ML estimates for real and hypothetical materials

PbSrS2 (space group R-3m) | ML-HSE06 | estimated VBM–CBM gap: 2.53 eV
VAgSe (space group Pnma) | ML-HSE06 | estimated VBM–CBM gap: 0.07 eV
MgBr2O4 (space group R-3) | ML-HSE06 | estimated VBM–CBM gap: 4.32 eV
C4H8BaO6 (space group P-1) | ML-HSE06 | estimated VBM–CBM gap: 6.86 eV